Output of a DFT surrogate (not simulated directly):

With ML-DD-RSH-CAM, we obtain for F(O) in fresnoite (TiBa2Si2O8) (remark: further charges may be stable) a (+1/0) defect level above the top of the valence band of 5.42 eV.
Calculations on Si on N's site in CuC2N3 [Cmcm] with ML-r²SCAN with HSE06 band edges (remark: further charges may be stable) yield a (+1/0) defect level above the top of the valence band of 1.04 eV.
With ML-HSE06, we obtain for La(Mn) in orthorhombic Mn3BaS4 [Cmc21, #36] (remark: further charges may be stable) a (+1/0) defect level above the top of the valence band of 2.52 eV.
Calculations on La(Hg) in tetragonal HgCuAgSiS4 [I-4, #82] with ML-HSE06 (remark: further charges may be stable) yield a (+1/0) defect level above the top of the valence band of 1.43 eV.
Calculations on Hf on Sc's site in Sc2Se3 [Fddd] with ML-HSE06 (remark: further charges may be stable) yield a (+1/0) defect level above the top of the valence band of 1.45 eV.
Calculations on N(O) in cubic MgO2 with ML-r²SCAN with HSE06 band edges (remark: further charges may be stable) yield a (+1/0) defect level above the top of the valence band of 1.43 eV.
With ML-HSE06, we obtain for F on O's site in RbErO2 [R-3m] (remark: further charges may be stable; 4f levels left out) a (+1/0) defect level above the top of the valence band of 5.20 eV.
With ML-r²SCAN+rVV10 with HSE06 band edges, we obtain for Sr(K) in orthorhombic RbKTe [Pnma, #62] (remark: further charges may be stable) a (+1/0) defect level above the top of the valence band of 2.88 eV.